Actually the ML-estimated lattice constant c of rhombohedral Sr2Li5Sn4 [R-3m] is 16.7 Å.